Values estimated by a neural network for real and hypothetical materials (not first-principles results):

At the ML-HSE level, ordered YGa0.5Al0.5O3 (P21/c, monoclinic) shows an estimated energy band gap of 6.78 eV. At the ML-HSE level, Sb3TeSe6 (P21/m, monoclinic) shows an estimated energy band gap of 0.00 eV. According to ML-HSE, (PF4)2SO4 (Pnma) has an estimated energy band gap of 7.13 eV. According to an ML model of an optimally tuned hybrid with spin-orbit coupling, Sr3SnSeS3 (R3m, rhombohedral) has an estimated energy band gap of 1.65 eV. At the ML-HSE level, La2Ag2O2TeSe (P4mm, tetragonal) shows an estimated energy band gap of 2.02 eV. At the ML-HSE level, AsOBa (Pmmn) shows an estimated energy band gap of 0.00 eV. At the ML-HSE level, rubidium titanium antimonide (Rb3Ti3Sb5) (Cmc21, orthorhombic) shows an estimated energy band gap of 0.57 eV. At the ML-DD-r²SCANH with spin-orbit coupling level, Sr2TiO(PO4)2 (Cc, monoclinic) shows an estimated energy band gap of 5.89 eV. At the ML-HSE level, SnTeS4 (C2/m, monoclinic) shows an estimated energy band gap of 1.10 eV. At the ML-HSE level, rubidium copper cadmium chloride (Rb2CuCdCl6) (I4/m, tetragonal) shows an estimated energy band gap of 2.50 eV. According to ML-HSE, Ca2Ag6Sn6Ru6O31 (P3m1) has an estimated energy band gap of 1.04 eV. According to ML-HSE, sodium lithium tin nitride (Na2LiSn3N3) (Cmc21, orthorhombic) has an estimated energy band gap of 1.91 eV. According to ML-HSE, C8H3F2NTe (P212121, orthorhombic) has an estimated energy band gap of 2.99 eV. At the ML-HSE level, calcium gallium oxide (CaGa2O4) (Pbcm, orthorhombic) shows an estimated energy band gap of 4.75 eV. According to ML-HSE, lanthanum zirconium oxide (La2ZrO5) (Pm, monoclinic) has an estimated energy band gap of 4.90 eV. According to ML-HSE, BaCuBrO6 (P312, trigonal) has an estimated energy band gap of 2.63 eV.